Estimates, from a fitted model

Correction: the ML-estimated band gap of HgEuGeS$_4$ is 2.43 electron-volts.
Correction: the ML-estimated band gap of PtNd$_2$SrO$_5$ is 3.28 electron-volts.